Estimates, from a fitted model

# ML-estimated energy gap [electron-volts]; ML-estimated volume per atom [Å^3]; ML-estimated total thermal conductivity [W/m·K]; ML-estimated Debye characteristic temperature [K]
La3Mo(ClO2)3 is 3.36 16.37 1.6 322
Cd0.05Ga0.91Sb0.95Te0.09 is 0.73 29.1 6.4 252
K3MnHS2Cl2O6 is 4.37 17.60 1.1 272
Cs6HgS4 is 2.57 38.2 0.52 117
AuAl5Te8 is 1.52 30.5 1.4 198
LiCaLaO3 is 5.58 13.71 2.5 448
Eu3PN4O (I4/mcm) is 1.63 13.12 5.7 398
Ca2MoO5 is 3.64 14.37 2.9 409